Estimates for ideal, clean interfaces

According to ML-estimated r²SCAN+rVV10, the Mo2GaC(0001) [P63/mmc]/CaSnO3(001) [Pnma] interface (remark: this method failed a lab check: work of separation) has an interface separation energy of 3.3 J/m^2.